# Surrogate-model predictions (not first-principles results)

CuAu6Ga2 [P42/mnm, no. 136], V_{Ga} (q = 0), Ga-rich growth conditions | ML-DFT (r2SCAN) | formation energy E_f 0.46 eV
Ca2Cu3Si5 [P-4m2] | ML-DFT (r2SCAN) | estimated E_g 0.00 eV